Surrogate-model predictions

{"compound": "SrHfO3 (001) [Pnma]/XeF4 (10-2) [P2_1/c] junction", "method": "estimated r2SCAN+rVV10", "interface separation energy [J/m^2]": 2.6}
{"compound": "Au (111) [Fm-3m]/Ba3SiO5 (110) [I4/mcm] junction", "method": "estimated r2SCAN+rVV10", "remark": "this method failed a lab check: work of separation", "interface separation energy [J/m^2]": 0.9}
{"compound": "YRh2 (100) [Fd-3m]/CsCl (100) [Pm-3m] junction", "method": "estimated r2SCAN+rVV10", "remark": "this method failed a lab check: work of separation", "interface separation energy [J/m^2]": 0.7}
{"compound": "Pm-3m LaMg(110) on P63/mmc K3Sb(10-10)", "method": "estimated r2SCAN+rVV10", "remark": "this method failed a lab check: work of separation", "interface separation energy [J/m^2]": 0.6}
{"compound": "TiO (20-1) [C2/m]/CuGaO2 (01-12) [R-3m] junction", "method": "estimated r2SCAN+rVV10", "remark": "this method failed a lab check: work of separation", "interface separation energy [J/m^2]": 2.1}
{"compound": "ZrW2 (110) [Fd-3m]/MgO2H2 (0001) [P-3m1] junction", "method": "estimated r2SCAN+rVV10", "remark": "this method failed a lab check: work of separation", "interface separation energy [J/m^2]": 1.1}
{"compound": "Cu3Al (100) [Pmmn]/Co (110) [Fm-3m] junction", "method": "estimated r2SCAN+rVV10", "interface separation energy [J/m^2]": 3.3}
{"compound": "Im-3m Li(110) on P2/c ScNbO4(110)", "method": "estimated r2SCAN+rVV10", "remark": "this method failed a lab check: work of separation", "interface separation energy [J/m^2]": 1.6}
{"compound": "Fe (110)/TaN-terminated Ta2N (10−11) stack", "method": "estimated r2SCAN+rVV10", "remark": "this method has passed no lab check, and failed one on pairs that react", "work of interfacial separation per unit area [J/m^2]": 3.3}
{"compound": "ZrO2 (111) [Fm-3m]/HfZrO4 (001) [P-1] [baddeleyite (001)] junction", "method": "estimated r2SCAN+rVV10", "interface separation energy [J/m^2]": 1.7}
{"compound": "MnAl (001) [P4/mmm]/LaCu2 (0001) [P6/mmm] junction", "method": "estimated r2SCAN+rVV10", "interface separation energy [J/m^2]": 3}
{"compound": "Pm-3m YbIn(110) on P-4m2 AlInAs2(100) [zincblende (110)]", "method": "estimated r2SCAN+rVV10", "remark": "this method failed a lab check: work of separation", "interface separation energy [J/m^2]": 1.4}